Properties predicted by machine learning

[ML-r2SCAN meta-GGA] CuAg5Ga4 in C2/m: spectral width of the indefinite-permittivity range = 0.000 eV
[ML-r2SCAN meta-GGA] rhombohedral NbLa₂Ir intermetallic in #160: spectral width of the indefinite-permittivity range = 0.000 eV
[ML-r2SCAN meta-GGA] trigonal La₂IPd₃Ga₂ in #156: spectral width of the indefinite-permittivity range = 0.000 eV
[ML-r2SCAN meta-GGA] Ca2IrPd3Ge4 in P-4m2: spectral width of the indefinite-permittivity range = 0.000 eV
[ML-r2SCAN meta-GGA] tetragonal hafnium iridium zinc boride (Hf₂Ir₅ZnB₂) in #127: spectral width of the indefinite-permittivity range = 0.199 eV
[ML-r2SCAN meta-GGA] triclinic Ta₁₂NbSi₉Ni₁₂Ge₃ in #2: spectral width of the indefinite-permittivity range = 0.000 eV
[ML-r2SCAN meta-GGA] tetragonal LaGaSn₂ intermetallic in #123: spectral width of the indefinite-permittivity range = 0.000 eV
[ML-r2SCAN meta-GGA] SrPdCo2Ga in Imm2: spectral width of the indefinite-permittivity range = 0.000 eV
[ML-r2SCAN meta-GGA] trigonal nickel copper antimonide (NiCuSb₂) in #164: spectral width of the indefinite-permittivity range = 0.000 eV
[ML-r2SCAN meta-GGA] tetragonal WNi₂Y intermetallic in #123: spectral width of the indefinite-permittivity range = 0.000 eV
[ML-r2SCAN meta-GGA] orthorhombic titanium ruthenium oxide (TiRuO₄) in #65: spectral width of the indefinite-permittivity range = 0.000 eV
[ML-r2SCAN meta-GGA] orthorhombic Sr₃Mg₄Co₄ intermetallic in #71: spectral width of the indefinite-permittivity range = 0.000 eV